Estimated by a model fitted to DFT

ML-HSE06 gives a complex of a single Sr atom replacing Si and Ta at a site normally held by C at nearest-neighbour separation in 4H-SiC a binding energy (positive if they attract) (between neutral defects) of 3.49 eV.
ML-HSE06 predicts that a nearest-neighbor pair of W in place of one Al atom and a Li_Al substitution in alpha-Al2O3 has a binding energy (positive if they attract) (between neutral defects) of 8 eV.
ML-predicted HSE06 predicts that the Fe_i defect next to N at an interstitial site in monoclinic HfO2 (P21/c) has a binding energy (positive if they attract) (Fe_i(+1) + N_i(-1) → Fe_i–N_i(0)) of 0.89 eV.
surrogate HSE06 predicts that a nearest-neighbor pair of a Ba atom occupying an Al site and an Ag_Al substitution in wurtzite AlN has a fixed-charge binding energy for Ag_Al(0) + Ba_Al(0) → Ag_Al–Ba_Al(0) of 0.94 eV.